Estimated by a model fitted to DFT

Task: estimate the surrogate r2SCAN+rVV10 result for tetragonal NbP(103) on a hexagonal La(0001) substrate.
Answer: work of separation 2.93 J/m²

Task: estimate the surrogate r2SCAN+rVV10 result for TiAl3-type NbGa₃(101) on a trigonal GeO₂(101̄0) substrate (remark: this method failed a lab check: work of separation).
Answer: work of separation 2.47 J/m²

Q: What does surrogate r2SCAN+rVV10 give for rhombohedral Bi₃Se₄(0001) on a hexagonal NbN(101̄0) substrate?
A: The work of separation is 0.35 J/m².

Task: estimate the surrogate r2SCAN+rVV10 result for P-Ti₃AlC(111) on a monoclinic Ni₃Sn₄(100) substrate.
Answer: work of separation 3.35 J/m²

Q: What does surrogate r2SCAN+rVV10 give for monoclinic Pt₃Si(111̄) on a cubic LaSn₃(110) substrate?
A: The work of separation is 2.51 J/m².

Task: estimate the surrogate r2SCAN+rVV10 result for cubic YIr₂(111) on a tetragonal TaRu(110) substrate.
Answer: work of separation 4.19 J/m²

Task: estimate the surrogate r2SCAN+rVV10 result for tetragonal CuAl₂(110) on a rhombohedral AlF₃(0001) substrate (remark: this method failed a lab check: work of separation).
Answer: work of separation 0.55 J/m²

Q: What does surrogate r2SCAN+rVV10 give for P63/mmc Cr2AlC(0001) on P-3m1 BaMg2Sb2(0001) (remark: this method failed a lab check: work of separation)?
A: The work of separation is 2.22 J/m².

Task: estimate the surrogate r2SCAN+rVV10 result for B1 ThSe(100) on a cubic HfW₂(100) substrate.
Answer: work of separation 2.59 J/m²

Q: What does surrogate r2SCAN+rVV10 give for Pmn21 Cu3PSe4(010) on P42/mmc PtS(112)?
A: The work of separation is 0.87 J/m².

Task: estimate the surrogate r2SCAN+rVV10 result for cubic ScB₁₂(100) on an orthorhombic RuB₂(110) substrate.
Answer: work of separation 3.33 J/m²

Q: What does surrogate r2SCAN+rVV10 give for orthorhombic ScGe(001) on a cubic SrMg(100) substrate?
A: The work of separation is 1.65 J/m².

Q: What does surrogate r2SCAN+rVV10 give for Im-3m Mo(110) on Cmce Bi2TeO6(010) (remark: this method failed a lab check: work of separation)?
A: The work of separation is 3.51 J/m².

Task: estimate the surrogate r2SCAN+rVV10 result for orthorhombic RuB₂(110) on a cubic Ca(100) substrate.
Answer: work of separation 2.61 J/m²

Task: estimate the surrogate r2SCAN+rVV10 result for Fm-3m GeTe(110) on I4/mmm Ca2ZnN2(001).
Answer: work of separation 0.57 J/m²

Task: estimate the surrogate r2SCAN+rVV10 result for tetragonal Sr₄P₂O(101) on a stannite-type Cu₂CdSnTe₄(001) substrate.
Answer: work of separation 0.95 J/m²

Task: estimate the surrogate r2SCAN+rVV10 result for P63/mcm Sc5Si3(0001) on Fm-3m SrF2(111) (remark: this method failed a lab check: work of separation).
Answer: work of separation 0.81 J/m²

Q: What does surrogate r2SCAN+rVV10 give for B2 TbZn(110) on an orthorhombic Ni₂Si(001) substrate?
A: The work of separation is 3.65 J/m².

Task: estimate the surrogate r2SCAN+rVV10 result for B2 TbZn(111) on an orthorhombic ScAlN₂(100) [wurtzite (11-20)] substrate (remark: this method failed a lab check: work of separation).
Answer: work of separation 2.07 J/m²

Task: estimate the surrogate r2SCAN+rVV10 result for body-centered cubic W(100) on a tetragonal PtS(001) substrate (remark: this method failed a lab check: work of separation).
Answer: work of separation 3.99 J/m²

Q: What does surrogate r2SCAN+rVV10 give for orthorhombic perovskite GdGaO₃(100) on a cubic CdSe(110) substrate?
A: The work of separation is 0.56 J/m².

Task: estimate the surrogate r2SCAN+rVV10 result for the Ag(111)–YTaO₄(010) interface (remark: this method failed a lab check: a work of adhesion's change between two substrates).
Answer: work of separation 0.58 J/m²

Task: estimate the surrogate r2SCAN+rVV10 result for tetragonal Co₂B(101) on an orthorhombic Pd₃B(110) substrate.
Answer: work of separation 3.78 J/m²

Task: estimate the surrogate r2SCAN+rVV10 result for L12 ScRh₃(100) on a cubic TmMg(110) substrate.
Answer: work of separation 4.32 J/m²

Q: What does surrogate r2SCAN+rVV10 give for A15 Nb₃Te(110) on a hexagonal MgTe(112̄0) substrate (remark: this method failed a lab check: work of separation)?
A: The work of separation is 1.78 J/m².

Task: estimate the surrogate r2SCAN+rVV10 result for body-centered cubic Mo(111) on a pyrite-type PdSb₂(111) substrate.
Answer: work of separation 3.94 J/m²

Q: What does surrogate r2SCAN+rVV10 give for the Ti(0001)–OsB₂(210) interface (remark: this method has passed no lab check, and failed one on pairs that react)?
A: The work of separation is 5.1 J/m².

Q: What does surrogate r2SCAN+rVV10 give for 3C-Ag(111) on a hexagonal MgB₂(101̄1) substrate?
A: The work of separation is 1.81 J/m².

Task: estimate the surrogate r2SCAN+rVV10 result for cubic YSe(100) on a hexagonal Zn(0001) substrate.
Answer: work of separation 1.17 J/m²

Task: estimate the surrogate r2SCAN+rVV10 result for the Co(0001)–TeO₂(101) interface (remark: this method failed a lab check: a work of adhesion's change between two substrates).
Answer: work of separation 1.36 J/m²

Q: What does surrogate r2SCAN+rVV10 give for cubic YPt₃(110) on a cubic CaSe(100) substrate (remark: this method failed a lab check: work of separation)?
A: The work of separation is 1.56 J/m².

Task: estimate the surrogate r2SCAN+rVV10 result for rhombohedral AgInO₂(011̄2) on a cubic BaSnO₃(100) substrate.
Answer: work of separation 1.23 J/m²